Learned estimates of DFT results for materials that may not exist

ML-r²SCAN+U and HSE06 run on MgNi2O6 (Amm2) finished: ε_inf = 5.5
ML-HSE06 + spin-orbit coupling run on MgSe–Hg0.375Zn0.625S0.6875Se0.25Te0.0625 heterointerface on a (110) Si0.0625Ge0.9375 substrate (remark: this method failed a lab check) finished: band offset CBM(Hg0.375Zn0.625S0.6875Se0.25Te0.0625) − CBM(MgSe) = -1.2 eV
ML-DFT-r2SCAN run on crystalline W3MoC4 on amorphous HfO2 (remark: a learned potential made the glass) finished: work per unit area to separate the interface without relaxation = 1.6 J/m2
ML-r²SCAN+rVV10 run on amorphous Ge61Se19S20 (at.%) (remark: a learned potential made the glass) finished: per-atom formation energy = 0.0 eV atom⁻¹
an ML model of a dielectric-dependent hybrid + spin-orbit coupling run on BaSn0.25Ti0.75O3–PbHfO3 heterointerface on a (001) LaLuO3 substrate (remark: this method failed a lab check) finished: band offset VBM(BaSn0.25Ti0.75O3) − VBM(PbHfO3) = -0.6 eV
ML-DFT-r2SCAN run on a-SiO2/a-HfO2 interface with Ba–Zr oxide interlayer (cation ratio 50:50) (remark: a learned potential made the glass; this method failed a lab check; the HfO2 is largely crystalline) finished: threshold voltage shift ΔVth = -0.86 V
an ML model of a dielectric-dependent hybrid + spin-orbit coupling run on SrSnO3/KTaO3 on PbHfO3(001) (remark: this method failed a lab check) finished: band offset CBM(KTaO3) − CBM(SrSnO3) = 0.0 eV
ML-DFT-HSE06 run on Hg3Se2F2 (C2/m, #12) finished: ε_inf = 5.9